ZnSe(001)/RuAl interface; ML-r2SCAN; specific interfacial energy 1.04 J/m^2
GaN(000-1)/Y$_{3}$Si$_{5}$ interface; ML-r2SCAN; specific interfacial energy 0.26 J/m^2
ReB2 on ZnO(000-1); ML-r2SCAN; specific interfacial energy 0.82 J/m^2
Li on AlSb(110); ML-r2SCAN; specific interfacial energy -2.26 J/m^2
In$_{2}$AsP(001)/TiN interface; ML-r2SCAN; specific interfacial energy 1.58 J/m^2
AlSb(110)/HfRh interface; ML-r2SCAN; specific interfacial energy 0.24 J/m^2
Si(001)/Y$_{5}$Sn$_{3}$ interface, with interfacial N; ML-r2SCAN; specific interfacial energy -0.34 J/m^2
InAlP$_{2}$(001)/CoSi interface; ML-r2SCAN; specific interfacial energy 1.73 J/m^2
BeTe(001)/Tb interface; ML-r2SCAN; specific interfacial energy -1.58 J/m^2
PdZn on 4H-SiC(000-1); ML-r2SCAN; specific interfacial energy 1.69 J/m^2
HfIr3 on GaP(001); ML-r2SCAN; specific interfacial energy 0.51 J/m^2
4H-SiC(0001)/YGe interface; ML-r2SCAN; specific interfacial energy 1.86 J/m^2
Si(001)/Mg$_{5}$Ga$_{2}$ interface, with interfacial Zn; ML-r2SCAN; specific interfacial energy 0.66 J/m^2
H-terminated diamond(111)/CoGa$_{3}$ interface; ML-r2SCAN; specific interfacial energy 0.00 J/m^2
4H-SiC(0001)/Mg$_{2}$Cu interface; ML-r2SCAN; specific interfacial energy 1.46 J/m^2
ZnTe(110)/Rh$_{2}$Si interface; ML-r2SCAN; specific interfacial energy 1.18 J/m^2
AlGaN$_{2}$(10-10)/Ti$_{2}$Ga$_{3}$ interface; ML-r2SCAN; specific interfacial energy 0.98 J/m^2
ZnSe(001)/YSb interface; ML-r2SCAN; specific interfacial energy -0.57 J/m^2
AlGaN$_{2}$(0001)/ErAs interface; ML-r2SCAN; specific interfacial energy 1.29 J/m^2
InGaP$_{2}$(001)/Hf$_{3}$Rh$_{5}$ interface; ML-r2SCAN; specific interfacial energy 0.51 J/m^2
ZnO(000-1)/Co$_{2}$Si interface; ML-r2SCAN; specific interfacial energy 1.15 J/m^2
AlP(001)/PtSn$_{2}$ interface; ML-r2SCAN; specific interfacial energy 0.88 J/m^2
ScIr on ZnSe(110); ML-r2SCAN; specific interfacial energy 0.22 J/m^2
Ga$_{2}$AsP(001)/Hf$_{3}$Ge$_{2}$ interface; ML-r2SCAN; specific interfacial energy 0.42 J/m^2